# Values estimated by a neural network for possibly hypothetical materials (not first-principles results)

Crystal	Functional	Remark	Result
amorphous AlGeSeS (atomic ratio Al:Ge:Se:S = 9:27:12:52)	ML-r2SCAN+D3	a learned potential made the glass	estimated gap without tail states 2.19 eV
amorphous GeSbSe (atomic ratio Ge:Sb:Se = 19:28:53)	ML-HSE06	a learned potential made the glass	estimated gap without tail states 1.75 eV
amorphous Si66Mg34 oxide	ML-HSE06	a learned potential made the glass	estimated bandgap with tail states 5.51 eV
amorphous Sb44As7Ge15Te34	ML-r2SCAN+D3	a learned potential made the glass	estimated gap without tail states 0.95 eV
amorphous Ge56Y44 oxide	ML-HSE06	a learned potential made the glass	estimated bandgap with tail states 4.86 eV
amorphous Sr–Ge–Ti–O–N (23.6 at.% Sr, 17.5 at.% Ge, 2.6 at.% Ti, 41.1 at.% O and 15.2 at.% N)	ML-r2SCAN	a learned potential made the glass	estimated bandgap with tail states 2.65 eV
amorphous Ge47Si7S46	ML-HSE06	a learned potential made the glass	estimated gap without tail states 1.96 eV
amorphous SiTeSe (atomic ratio Si:Te:Se = 19:68:13)	ML-HSE06	a learned potential made the glass	estimated gap without tail states 1.57 eV